Machine-learning estimates for possibly hypothetical materials (not calculations):

| formula | method | remark | effective work function [eV] |
|---|---|---|---|
| HfPb on amorphous SiO2 | ML-r2SCAN meta-GGA | a learned potential made the glass; this method failed a lab check | 4.2 |